Machine-learning estimates, not calculations

InP(110) (F-43m)/HfO2(110) (Pca21) by ML-predicted r²SCAN+rVV10 => work of separation per unit area 0.87 J/m2
MoB(001) (I41/amd)/TaAs2(20-1) (C2/m) by ML-predicted r²SCAN+rVV10 => work of separation per unit area 2.29 J/m2
Pt2Si(101) (I4/mmm)/CsICl2(10-11) (R-3m) by ML-predicted r²SCAN+rVV10 (remark: this method failed a lab check: work of separation) => work of separation per unit area 1.16 J/m2
BiOBr(001) (P4/nmm)/NaLuS2(10-14) (R-3m) by ML-predicted r²SCAN+rVV10 => work of separation per unit area 0.45 J/m2
LaZn(110) (Pm-3m)/BaWO4(112) (I41/a) by ML-predicted r²SCAN+rVV10 (remark: this method failed a lab check: work of separation) => work of separation per unit area 1.02 J/m2
TaN(10-11) (P-6m2)/RbTmS2(0001) (R-3m) by ML-predicted r²SCAN+rVV10 (remark: this method failed a lab check: work of separation) => work of separation per unit area 0.36 J/m2
P42/nmc Nb4O5(100) on Pm-3m ZrIr3(100) by ML-predicted r²SCAN+rVV10 => work of separation per unit area 4.53 J/m2
RuB2(100) (Pmmn)/SnO2(100) (P42/mnm) by ML-predicted r²SCAN+rVV10 (remark: this method failed a lab check: work of separation) => work of separation per unit area 2.51 J/m2
MoP(10-10) (P-6m2)/WP2(021) (Cmc21) by ML-predicted r²SCAN+rVV10 => work of separation per unit area 1.57 J/m2
TaRu(110) (P4/mmm)/BaSe(100) (Fm-3m) by ML-predicted r²SCAN+rVV10 (remark: this method failed a lab check: work of separation) => work of separation per unit area 1.18 J/m2
MgWO4(−111) covered by Ta(110) by ML-predicted r²SCAN+rVV10 (remark: this method failed a lab check: a work of adhesion's change between two substrates) => interface separation energy 2.22 J/m2
V(110) (Im-3m)/CaPtO3(010) (Cmcm) by ML-predicted r²SCAN+rVV10 (remark: this method failed a lab check: work of separation) => work of separation per unit area 6.45 J/m2
InGaN2(100) (Pmc21) [wurtzite (11-20)]/ZnSe(100) (F-43m) by ML-predicted r²SCAN+rVV10 => work of separation per unit area 1.6 J/m2
Pa(110) (I4/mmm)/SrZn2As2(0001) (P-3m1) by ML-predicted r²SCAN+rVV10 (remark: this method failed a lab check: work of separation) => work of separation per unit area 2.27 J/m2
MoP(0001) (P-6m2)/ScAlN2(010) (Pmc21) [wurtzite (10-10)] by ML-predicted r²SCAN+rVV10 (remark: this method failed a lab check: work of separation) => work of separation per unit area 2.49 J/m2
C(111) (Fd-3m)/ZrO2(001) (P42/nmc) by ML-predicted r²SCAN+rVV10 => work of separation per unit area 2.82 J/m2
GdAlO3(001) (Pnma)/AgAlTe2(110) (I-42d) by ML-predicted r²SCAN+rVV10 => work of separation per unit area 0.97 J/m2
YH2(111) (Fm-3m)/Cu3AsS4(010) (Pmn21) by ML-predicted r²SCAN+rVV10 (remark: this method failed a lab check: work of separation) => work of separation per unit area 2.44 J/m2
Al(001) on NiGe(111) (MnP structure) by ML-predicted r²SCAN+rVV10 (remark: this method has passed no lab check, and failed one on pairs that react) => interface separation energy 2.14 J/m2
NdCd(111) (Pm-3m)/CaGa4O7(100) (C2/c) by ML-predicted r²SCAN+rVV10 (remark: this method failed a lab check: work of separation) => work of separation per unit area 3.1 J/m2
In(110) (I4/mmm)/V3Sb(110) (Pm-3n) by ML-predicted r²SCAN+rVV10 => work of separation per unit area 3.29 J/m2
Cmcm TiSi2(001) on Im-3m Li(111) by ML-predicted r²SCAN+rVV10 => work of separation per unit area 1.83 J/m2
R-3m PdCoO2(01-12) on P21/c Bi2O3(010) by ML-predicted r²SCAN+rVV10 (remark: this method failed a lab check: work of separation) => work of separation per unit area 0.55 J/m2
Ag(111) (Fm-3m)/ZrTe3(001) (P21/m) by ML-predicted r²SCAN+rVV10 => work of separation per unit area 0.97 J/m2